Properties predicted by machine learning for real and hypothetical materials (not calculations).

ML-HSE06 + SOC gives InAs0.625P0.375/CdS0.6875Se0.3125 on GaAs(110) (remark: this method failed a lab check) a conduction band offset (CdS0.6875Se0.3125 relative to InAs0.625P0.375) of -0.09 eV. ML-HSE06 + SOC gives an InP/CdxMg1−xSe (x = 0.125) heterostructure, (001) orientation, at the in-plane lattice constant of InP (remark: this method failed a lab check) a conduction band offset (Cd0.125Mg0.875Se relative to InP) of 0.62 eV. ML-HSE06 + SOC predicts that an InxGa1−xP (x = 0.1875)/InxGa1−xP (x = 0.8125) heterostructure, (001) orientation, at the in-plane lattice constant of GaAs (remark: this method failed a lab check) has a conduction band offset (In0.8125Ga0.1875P relative to In0.1875Ga0.8125P) of -0.29 eV. ML-HSE06 + SOC gives an InxGa1−xP (x = 0.5625)/Si1−xGex (x = 0.03125) heterostructure, (001) orientation, at the in-plane lattice constant of Si0.3125Ge0.6875 (remark: this method failed a lab check) a conduction band offset (Si0.96875Ge0.03125 relative to In0.5625Ga0.4375P) of -0.66 eV. ML-HSE06 + SOC predicts that an AlAs1−xPx (x = 0.0625)/In0.5625Ga0.4375As0.375P0.625 heterostructure, (001) orientation, at the in-plane lattice constant of GaAs (remark: this method failed a lab check) has a conduction band offset (In0.5625Ga0.4375As0.375P0.625 relative to AlAs0.9375P0.0625) of -0.19 eV. ML-HSE06 + SOC gives GaAs0.875Sb0.125/Zn0.9375Mg0.0625S0.75Te0.25 on GaSb(110) (remark: this method failed a lab check) a conduction band offset (Zn0.9375Mg0.0625S0.75Te0.25 relative to GaAs0.875Sb0.125) of 0.50 eV. ML-HSE06 + SOC gives a Si1−xGex (x = 0.375)/Ge1−xSnx (x = 0.09375) heterostructure, (110) orientation, at the in-plane lattice constant of Ge (remark: this method failed a lab check) a conduction band offset (Ge0.90625Sn0.09375 relative to Si0.625Ge0.375) of 0.10 eV. ML-HSE06 + SOC predicts that an In0.5625Al0.125Ga0.3125As/InP1−xSbx (x = 0.0625) heterostructure, (001) orientation, at the in-plane lattice constant of GaSb (remark: this method failed a lab check) has a conduction band offset (InP0.9375Sb0.0625 relative to In0.5625Al0.125Ga0.3125As) of 0.23 eV. ML-HSE06 + SOC gives In0.5625Al0.4375As/In0.8125Al0.1875As on InP(110) (remark: this method failed a lab check) a conduction band offset (In0.8125Al0.1875As relative to In0.5625Al0.4375As) of -0.29 eV. ML-HSE06 + SOC predicts that AlSb/InP0.625Sb0.375 on GaSb(001) (remark: this method failed a lab check) has a conduction band offset (InP0.625Sb0.375 relative to AlSb) of -0.98 eV. ML-HSE06 + SOC predicts that an InxGa1−xAs (x = 0.8125)/In0.4375Al0.5Ga0.0625As heterostructure, (001) orientation, at the in-plane lattice constant of InAs (remark: this method failed a lab check) has a conduction band offset (In0.4375Al0.5Ga0.0625As relative to In0.8125Ga0.1875As) of 0.60 eV. ML-HSE06 + SOC predicts that an AlxGa1−xSb (x = 0.5625)/In0.0625Al0.75Ga0.1875Sb heterostructure, (110) orientation, at the in-plane lattice constant of Hg0.5Mg0.5Se (remark: this method failed a lab check) has a conduction band offset (In0.0625Al0.75Ga0.1875Sb relative to Al0.5625Ga0.4375Sb) of -0.02 eV.